Surrogate-model predictions

HfZrO4 (space group Pc), Sb_Hf-Sc_Hf pair, an ordered alloy
functional: surrogate HSE06
stabilization energy of the pair in Sb_Hf(+1) + Sc_Hf(0) → Sb_Hf–Sc_Hf(+1): 0.09 eV

HfSiO4 (space group I41/amd), Lu at a site normally held by Hf and the F interstitial on neighbouring sites
functional: surrogate HSE06
binding energy (positive if they attract) (Lu_Hf(-1) + F_i(+1) → Lu_Hf–F_i(0)): 0.84 eV

hexagonal La2O3, B_La-Zn_La pair
functional: estimated HSE06
remark: shallow levels aren't counted
location of ε(-3/-5) above the valence band edge: 5.01 eV

BAs (space group F-43m), interstitial O atoms with charge -2, zinc-blende
functional: ML-predicted HSE06
long-range migration barrier: 1.87 eV

LaAlO3, -2 state of diffusing S interstitials, rhombohedral
functional: ML-r2SCAN
migration barrier: 1.29 eV

monoclinic ZrO2 (space group P21/c), nearest-neighbour configuration of the P_Zr substitutional defect and N occupying one O site
functional: ML-predicted HSE06
binding energy (positive if they attract) (N_O(+3) + P_Zr(+1) → N_O–P_Zr(+4)): 1.78 eV

baddeleyite-type HfO2, Cr interstitial immediately neighbouring the F-on-O substitution
functional: ML-predicted HSE06
remark: shallow levels aren't counted
energy of the +5/+4 transition below the conduction band bottom: 4.82 eV

B4 ZnO, F at a site normally held by O next to a single Ti atom replacing Zn
functional: ML-estimated HSE06
binding energy (positive if they attract) (F_O(+1) + Ti_Zn(+1) → F_O–Ti_Zn(+2)): -0.71 eV

ZrSiO4 (space group I41/amd), Ta migration by the interstitial mechanism, zircon-type, charge +5
functional: ML-predicted r2SCAN
long-range migration barrier: 1.1 eV

silicon, interstitial C atom and a single Cr interstitial side by side
functional: surrogate HSE06
energy lowering upon pairing, C_i(-1) + Cr_i(+1) → C_i–Cr_i(0): 2.08 eV

3C-SiC, Cl on C's site next to Sn on Si's site
functional: estimated HSE06
binding energy (positive if they attract) (Cl_C(+2) + Sn_Si(0) → Cl_C–Sn_Si(+2)): 0.12 eV

α-Al2O3, one C atom in place of a host O atom paired with the K-on-Al substitution at nearest-neighbour distance
functional: surrogate HSE06
binding energy (positive if they attract) (C_O(0) + K_Al(-2) → C_O–K_Al(-2)): 1 eV